BaO₆Ra₂W (Fm3̄m), neutral vacant O site, O-rich regime by ML-DFT-r2SCAN -> formation energy 5.83 eV
monolayer tin diselenide supported on iridium(111) by ML-r2SCAN+rVV10 with HSE06 band edges (remark: this method failed a lab check) -> electron barrier 0.11 eV
hafnium oxide (010) [Pbca] deposited on tetragonal copper indium diselenide (101) by ML-r2SCAN+rVV10 with HSE06 band edges -> valence offset (film less substrate) -3.38 eV
C21H17NO (P21) by ML-r2SCAN+rVV10 -> mean electron effective mass 6.4 m_e
fcc gold(111) deposited on tetragonal InGaP₂(001) [zincblende (100)] by ML-r2SCAN+rVV10 (remark: this method failed a lab check) -> work of separation 1.52 J/m²
As₂O₇Sr₂ (C2/m) by ML-DFT-r2SCAN -> bulk modulus 75 GPa
InMg₂Zr(100) surface (I4/mmm) by ML-DFT-r2SCAN -> work function 3.91 eV
CoHf₃ (Pm3̄n) by ML-DFT-r2SCAN -> predicted band gap 0.00 eV
junction between gallium arsenide and MgS₀.₃₇₅Se₀.₆₂₅ on AlAs(001) by ML-HSE06+SOC (remark: this method failed a lab check) -> hole barrier from the first layer into the second 1.98 eV
In₂N₅Y₃ (P4/nmm) by ML-DFT-r2SCAN -> predicted band gap 0.06 eV
amorphous Ti₀.₅₄La₀.₂₆Ta₀.₁₄Si₀.₀₆Ox by an ML model of a learned potential -> density 5.38 g/cm³
nickel(111) on V-terminated trivanadium silicide (001) (A15 type) by ML-r2SCAN+rVV10 (remark: this method failed a lab check) -> work of separation 4.57 J/m²
amorphous Al₀.₇Sr₀.₁₈Nb₀.₀₇La₀.₀₅Ox by ML-r2SCAN+rVV10 (remark: a learned potential made the glass) -> density 3.70 g/cm³
TiB8 (C2/m) by ML-DFT-PBEsol -> bulk modulus 239 GPa
CaNiCo2O6 (Cmcm) by ML-DFT-HSE06 -> electronic permittivity 5.95
Se₆Sn₂Tc (Pnnm) by ML-DFT-HSE06 -> formation energy -0.44 eV/atom
amorphous Co–Al–W (82 at.% Co, 10 at.% Al and 8 at.% W) by ML-DFT-r2SCAN (remark: a learned potential made the glass) -> density 9.46 g/cm³
amorphous Si49Ta35Sc16 oxide by an ML model of a learned potential -> density 4.22 g/cm³
YBe2VN4 (I-42m), interstitial Y by ML-r2SCAN with HSE06 band edges (remark: further charges may be stable) -> transition level above valence band (+1/0) 2.57 eV
Cu₄MgPtS₈Sn₂ (P1̄), vacant Cu site by ML-r2SCAN with HSE06 band edges (remark: further charges may be stable) -> transition level above valence band (0/-1) 0.04 eV
rhombohedral B₁₃C₂(0001) deposited on 1T-PdTe₂(0001) by ML-r2SCAN+rVV10 (remark: this method failed a lab check) -> work of separation 1.86 J/m²
Ba2RhPaO6 (Fm-3m) by ML-r2SCAN+U -> mean electron effective mass 2.62 m_e
Li(110) on TiO2(100) (rutile structure) by ML-r2SCAN+rVV10 with HSE06 band edges -> electron barrier 0.23 eV
junction between Si₀.₇₅Ge₀.₂₅ and Si₀.₉₆₈₇₅Sn₀.₀₃₁₂₅ on Si₀.₂₅Ge₀.₇₅(001) by ML-HSE06+SOC (remark: this method failed a lab check) -> hole barrier from the first layer into the second 0.08 eV